Surrogate-model predictions

Within ML-estimated HSE06, a defect pair of substitutional Cu on the Hf site and substitutional Y on the Hf site in baddeleyite-type HfO$_{2}$ is found to have an E$_{bind}$ ((Cu$_{\mathrm{Hf}}$-Y$_{\mathrm{Hf}}$)[−1] formed from Cu$_{\mathrm{Hf}}$[0] + Y$_{\mathrm{Hf}}$[−1], positive if bound) of 0.7 eV. A defect pair of substitutional Mg on the C site and substitutional Sn on the C site in 4H-SiC was studied in ML-predicted HSE06, where its E$_{bind}$ ((Mg$_{\mathrm{C}}$-Sn$_{\mathrm{C}}$)[−2] formed from Mg$_{\mathrm{C}}$[−2] + Sn$_{\mathrm{C}}$[0], positive if bound) equals 0.21 eV. Within ML-estimated HSE06, a defect pair of an interstitial Co atom and an interstitial H atom in Si-I is found to have an E$_{bind}$ ((Co$_{\mathrm{i}}$-H$_{\mathrm{i}}$)[0] formed from Co$_{\mathrm{i}}$[+1] + H$_{\mathrm{i}}$[−1], positive if bound) of 1.27 eV. A defect pair of substitutional Zn on the Si site and an interstitial Na atom in alpha-quartz SiO$_{2}$ (space group P3$_{2}$21) was studied in ML-predicted HSE06, where its E$_{bind}$ ((Zn$_{\mathrm{Si}}$-Na$_{\mathrm{i}}$)[0] formed from Zn$_{\mathrm{Si}}$[−1] + Na$_{\mathrm{i}}$[+1], positive if bound) equals 1.64 eV.